Q: What does ML-r2SCAN+rVV10 give for amorphous Si67Mg33 oxide (remark: a learned potential made the glass)?
A: The modulus of elasticity is 80 GPa.

Q: What does ML-r2SCAN with HSE06 band edges give for a film of WIr3 on GaAs (001) (remark: this method failed a lab check)?
A: The barrier height ΦBn is 0.63 eV.

Q: What does ML-r2SCAN+rVV10 give for MnY2S4 (space group P-421c) (evaluated at temperature T = 300 K)?
A: The isotopically pure κph is 2.17 W m-1 K-1.

Task: estimate the ML-r2SCAN+rVV10 with HSE06 band edges result for cubic Ag2O (100) on trigonal Pd3P2S8 (0001).
Answer: valence-band edge of Ag2O above that of Pd3P2S8 1.37 eV

Q: What does ML-DFT (r2SCAN) give for Fe2NdO4Br (space group C2/c) (remark: without LO-TO splitting)?
A: The highest Γ-point phonon frequency is 708 1/cm.

Q: What does ML-DFT (r2SCAN) give for Ir2RaP2 (space group P3221)?
A: The predicted bandgap energy is 0.27 eV.

Q: What does ML-r2SCAN with HSE06's shift give for a-B2O3-Al2O3-SiO2 (molar ratio 31.7:30.9:37.4) (remark: a learned potential made the glass; this method failed a lab check)?
A: The predicted optical band gap Eg from the Tauc plot is 6.89 eV.

Task: estimate the ML-r2SCAN+rVV10 result for Ca3Hg2P4 (space group P21/c).
Answer: shear modulus μ 35.9 GPa